{"compound": "interface of In₀.₃₇₅Al₀.₆₂₅P₀.₉₃₇₅Sb₀.₀₆₂₅ with Al₀.₀₆₂₅Ga₀.₉₃₇₅As on GaAs(110)", "method": "ML-HSE06 + spin-orbit coupling", "remark": "this method failed a lab check", "hole barrier from the first layer into the second [eV]": -0.51}
{"compound": "Zr₃CoZn", "space_group": "C2/m", "system": "neutral missing Co atom, Co-rich", "method": "ML-r²SCAN", "formation energy [eV]": 1.30}
{"compound": "Bi (0001)/1L-MoTe₂", "method": "ML-r2SCAN+rVV10 with HSE06 band edges", "remark": "this method failed a lab check", "electron barrier [eV]": 0.30}
{"compound": "Li₂GeTe₃", "space_group": "Imm2", "system": "interchange of one Li atom and one Ge atom, charge: 0", "method": "ML-r2SCAN+rVV10", "energy to exchange two nearby atoms [eV]": 0.83}
{"compound": "monolayer WSi2N4 on TiC(100)", "method": "ML-r2SCAN+rVV10", "unrelaxed work of separation [J/m²]": 0.40}
{"compound": "NdTiAsO₂", "space_group": "P2/c", "method": "ML-r²SCAN", "shear modulus [GPa]": 59}
{"compound": "Bi₃GdCr₄O₁₂", "space_group": "Pm", "method": "ML-r2SCAN+U, with HSE06's ε∞", "static dielectric constant": 40.7}
{"compound": "CaLu₂ZrS₆", "space_group": "C2/c", "system": "S self-interstitial", "method": "an ML model of the study of a defect (r2SCAN, against HSE06's band edges)", "remark": "further charges may be stable", "defect's formation energy in mid-gap, under the growth that favours it [eV]": 1.10}
{"compound": "BaMgO₂", "space_group": "Cmcm", "system": "Li-for-Mg substitution", "method": "ML-HSE06", "remark": "further charges may be stable", "transition level above valence band (0/-1) [eV]": 0.70}
{"compound": "crystalline Hf₃TaN₄ on an amorphous HfO₂ substrate", "method": "ML-r²SCAN", "remark": "a learned potential made the glass", "unrelaxed work of separation [J/m²]": 1.41}
{"compound": "cubic Al (111)/orthorhombic PbZrO₃ (001)", "method": "ML-r2SCAN+rVV10", "remark": "this method failed a lab check", "work of separation [J/m²]": 1.22}
{"compound": "amorphous tantalum aluminum oxide (Al/(Ta+Al) = 0.37)", "method": "ML-r2SCAN+rVV10", "remark": "a learned potential made the glass", "Young's modulus [GPa]": 100}
{"compound": "Pd₄SnSc₃ (201)", "space_group": "P4/mmm", "method": "ML-r²SCAN", "surface energy [J/m²]": 1.34}
{"compound": "a-Ga-Si-Sb (33 at.% Si and 9 at.% Sb, balance Ga)", "method": "ML-HSE06", "remark": "a learned potential made the glass", "predicted gap without tail states [eV]": 1.82}
{"compound": "amorphous silicon niobium oxide (Si₀.₈₆Nb₀.₁₄O₂.₀₇)", "method": "an ML model of a learned potential", "density [g/cm³]": 2.46}
{"compound": "K2Ga2O(PO4)2", "space_group": "P-1", "method": "ML-HSE06", "predicted band gap [eV]": 6.08}
{"compound": "amorphous As34Ga7Se59", "method": "ML-r2SCAN+rVV10", "remark": "a learned potential made the glass", "density [g/cm³]": 4.48}
{"compound": "MgCoCu₂ (001)", "space_group": "Pmmn", "method": "ML-r²SCAN", "work function [eV]": 3.97}
{"compound": "amorphous Fe85B13Zr2", "method": "ML-r²SCAN", "remark": "a learned potential made the glass", "formation energy [eV/atom]": 0.07}
{"compound": "amorphous Nb51Hf49 oxide", "method": "ML-r2SCAN+rVV10", "remark": "a learned potential made the glass", "density [g/cm³]": 6.55}
{"compound": "CaSi(BO₃)₂", "space_group": "R3̄", "system": "N-for-O substitution", "method": "ML-HSE06", "remark": "further charges may be stable", "transition level above valence band (0/-1) [eV]": 3.42}
{"compound": "Mg7Si8O22(O2)", "space_group": "C2/m", "method": "ML-r²SCAN", "static dielectric constant": 5.73}
{"compound": "Mg₄BeZn₂Ag₁₆", "space_group": "P4₂/mmc", "method": "ML-r²SCAN", "plasma frequency [eV]": 7.05}
{"compound": "GaN (0001̄) covered by FeB₄", "method": "ML-r2SCAN with HSE06 band edges", "remark": "this method failed a lab check", "electron barrier [eV]": 0.06}